amorphous aluminum germanium hafnium oxide (Ge/(Al+Ge+Hf) = 0.38, Hf/(Al+Ge+Hf) = 0.07) / ML-r²SCAN+rVV10 (remark: a learned potential made the glass) / Young's modulus 121 GPa
amorphous titanium zirconium lead oxide (Zr/(Ti+Zr+Pb) = 0.38, Pb/(Ti+Zr+Pb) = 0.16) / ML-r²SCAN+rVV10 (remark: a learned potential made the glass) / Young's modulus 102 GPa